Values estimated by a neural network for known or invented materials

Calculations on a (22-1)-oriented Li2 Mg2 Se2 Te3 Zn2 surface (#9) with ML-r2SCAN yield a surface energy of 0.39 J/m².
Calculations on a (010)-oriented Cr1 Cs2 O4 surface (#62) with ML-r2SCAN+rVV10 yield a surface energy of 0.36 J/m².
With ML-r2SCAN, we obtain for a (011)-oriented Ac3 Ag3 B1 Dy3 O12 surface (#62) a surface energy of 0.97 J/m².
Calculations on the (11-23) surface of SrMg3Zr16C12N8 (R-3m) with ML-r2SCAN yield a surface energy of 1.57 J/m².
Calculations on a (100)-oriented S5 Si1 Ti4 Y2 surface (#65) with ML-r2SCAN yield a surface energy of 0.88 J/m².
With ML-r2SCAN, we obtain for a (011)-oriented In2 O5 Sn1 surface (#2) a surface energy of 1.15 J/m².
Calculations on a (120)-oriented B4 Re1 Tc1 surface (#25) with ML-r2SCAN yield a surface energy of 3.34 J/m².
With ML-r2SCAN+rVV10, we obtain for the (201) surface of BiCl (C2/m) a surface energy of 0.18 J/m².